Estimated by a model fitted to DFT

ML-estimated r2SCAN+rVV10 gives a rhombohedral KPrS2 (0001)/cubic HfO2 (111) junction an ideal work of separation (W_sep) of 0.3 J m⁻².
ML-estimated r2SCAN+rVV10 predicts that an orthorhombic TiSi (001)/cubic LiGa (111) junction has an ideal work of separation (W_sep) of 1.54 J m⁻².
ML-estimated r2SCAN+rVV10 predicts that a cubic ZnS (111)B/hexagonal BN (0001) junction has an ideal work of separation (W_sep) of 0.36 J m⁻².
ML-estimated r2SCAN+rVV10 predicts that a tetragonal IrO2 (110)/orthorhombic FeB (110) junction has an ideal work of separation (W_sep) of 3.26 J m⁻².
ML-estimated r2SCAN+rVV10 gives Sn(100) on LiYF4(112) (scheelite structure) (remark: this method failed a lab check: a work of adhesion's change between two substrates) a separation work of 0.28 J m⁻².
ML-estimated r2SCAN+rVV10 predicts that a rhombohedral Pt3Te4 (0001)/hexagonal Ti3Al (10-10) junction has an ideal work of separation (W_sep) of 2.19 J m⁻².
ML-estimated r2SCAN+rVV10 gives La(111) on LaAlO3(11−20) (rhombohedral perovskite structure) (remark: this method failed a lab check: a work of adhesion's change between two substrates) a separation work of 1.67 J m⁻².
ML-estimated r2SCAN+rVV10 predicts that Cmcm ZrGe2(001) on Fm-3m ZrB12(100) has an ideal work of separation (W_sep) of 2.31 J m⁻².